Estimated by a model fitted to DFT

Within surrogate r2SCAN+rVV10, ZrTe (10$\bar{1}$0) with a SrGa$_{4}$ (112) overlayer is found to have a work of separation of 0.7 J/m².